Surrogate-model predictions

{"compound": "monoclinic MoO2(010) deposited on PrMg(100)", "method": "ML-predicted r²SCAN+rVV10", "work of separation [J/m²]": 3.43}
{"compound": "Pm-3m SrTl(110) on Fm-3m Ca(100)", "method": "ML-predicted r²SCAN+rVV10", "work of separation [J/m²]": 1.12}
{"compound": "WC(10-10) deposited on Mg2NF(001)", "method": "ML-predicted r²SCAN+rVV10", "remark": "this method failed a lab check: work of separation", "work of separation [J/m²]": 1.38}
{"compound": "AcH2(111) deposited on InAs(111)A", "method": "ML-predicted r²SCAN+rVV10", "remark": "this method failed a lab check: work of separation", "work of separation [J/m²]": 1.31}
{"compound": "Pb(001) on ZnWO4(010) (wolframite structure)", "method": "ML-predicted r²SCAN+rVV10", "remark": "this method failed a lab check: a work of adhesion's change between two substrates", "work of separation [J/m²]": 0.43}
{"compound": "Pm-3m MgPd(110) on R-3m SnSb2Te4(0001)", "method": "ML-predicted r²SCAN+rVV10", "remark": "this method failed a lab check: work of separation", "work of separation [J/m²]": 0.98}
{"compound": "ScAuSn(110) deposited on LiO(10-12)", "method": "ML-predicted r²SCAN+rVV10", "work of separation [J/m²]": 4.03}
{"compound": "N-terminated TaN(0001) (tungsten carbide structure) with a Tl(0001) overlayer", "method": "ML-predicted r²SCAN+rVV10", "remark": "this method has passed no lab check, and failed one on pairs that react", "work of separation [J/m²]": 1.61}
{"compound": "C-terminated Ti3AlC(111) (antiperovskite structure) with a CuAu(101) overlayer", "method": "ML-predicted r²SCAN+rVV10", "remark": "this method has passed no lab check, and failed one on pairs that react", "work of separation [J/m²]": 2.99}
{"compound": "Pnma SrCO3(001) on R-3c CaCO3(10-11)", "method": "ML-predicted r²SCAN+rVV10", "work of separation [J/m²]": 0.95}
{"compound": "TaP(103) deposited on SiTe2(10-10)", "method": "ML-predicted r²SCAN+rVV10", "work of separation [J/m²]": 1.06}
{"compound": "ZrSi(210) (FeB structure) with a Cu(111) overlayer", "method": "ML-predicted r²SCAN+rVV10", "remark": "this method has passed no lab check, and failed one on pairs that react", "work of separation [J/m²]": 2.85}
{"compound": "tetragonal HfO2(100) deposited on orthorhombic BiVO4(010)", "method": "ML-predicted r²SCAN+rVV10", "work of separation [J/m²]": 1.23}
{"compound": "P63/mmc NiAs(10-10) on Pm-3m MgPd(110)", "method": "ML-predicted r²SCAN+rVV10", "work of separation [J/m²]": 1.99}
{"compound": "Hf2Si(001) deposited on TiO(20-1)", "method": "ML-predicted r²SCAN+rVV10", "work of separation [J/m²]": 3.31}
{"compound": "ZrN(100) deposited on PtSn2(111)", "method": "ML-predicted r²SCAN+rVV10", "work of separation [J/m²]": 1.35}
{"compound": "Fd-3m ZrMo2(100) on I41md NbP(001)", "method": "ML-predicted r²SCAN+rVV10", "work of separation [J/m²]": 4.74}
{"compound": "HfB2(10-11) deposited on Mg2SiO4(100)", "method": "ML-predicted r²SCAN+rVV10", "remark": "this method failed a lab check: work of separation", "work of separation [J/m²]": 1.28}
{"compound": "LiTl(111) deposited on KPrS2(0001)", "method": "ML-predicted r²SCAN+rVV10", "remark": "this method failed a lab check: work of separation", "work of separation [J/m²]": 0.41}
{"compound": "TaMoN(001) deposited on LaGa2(0001)", "method": "ML-predicted r²SCAN+rVV10", "work of separation [J/m²]": 1.84}
{"compound": "TiB(101) deposited on Nb3Te(110)", "method": "ML-predicted r²SCAN+rVV10", "work of separation [J/m²]": 4.88}
{"compound": "As2O5(100) deposited on cubic CsPbBr3(100)", "method": "ML-predicted r²SCAN+rVV10", "work of separation [J/m²]": 0.89}
{"compound": "Fe4N(100) deposited on RbF(100)", "method": "ML-predicted r²SCAN+rVV10", "remark": "this method failed a lab check: work of separation", "work of separation [J/m²]": 0.81}
{"compound": "WN(10-10) deposited on K3As(0001)", "method": "ML-predicted r²SCAN+rVV10", "remark": "this method failed a lab check: work of separation", "work of separation [J/m²]": 0.81}